Neural-network predictions for real and hypothetical materials.

ML-DFT-r2SCAN run on Al₂In₂Sr₃ [Immm] finished: bulk modulus = 33.8 GPa
ML-r²SCAN+rVV10 run on C26H24CoN10O4S4 [P-1] finished: bulk modulus = 15.4 GPa
ML-r²SCAN+rVV10 run on Y15Nb2Bi3Te17 [P4/mmm] finished: bulk modulus = 60 GPa
ML-DFT-r2SCAN run on Al₄C₁₀Ta₃Ti₇ [I4mm] finished: bulk modulus = 216 GPa